Estimated by a model fitted to DFT

| Crystal | Method | Work of separation [J/m²] |
|---|---|---|
| Ga$_{2}$Te$_{5}$ (101) [I4/m] with a NdRhO$_{3}$ (100) [Pnma] overlayer | ML-predicted r²SCAN+rVV10 | 1.2 |